crystal	space group	theory	largest effective e_31 of a substrate-clamped film [C/m²]
Sm3NiGaS7	P63	ML-r2SCAN and HSE06	0.62
H2O3	Fdd2	ML-DFT (r2SCAN)	0.176
Hg3Se2Cl2	Ima2	ML-r2SCAN+rVV10 and r2SCAN	0.42
Li3AlSiO5	Pna21	ML-DFT (r2SCAN)	0.66
RbKCd3O4	Cm	ML-DFT (r2SCAN)	1.07
RhAsSe	Pca21	ML-DFT (r2SCAN)	0.237
TlGa3Te3F4	P3m1	ML-r2SCAN+rVV10 and r2SCAN	0.37
barium metatantalate	P-421m	ML-DFT (r2SCAN)	0.49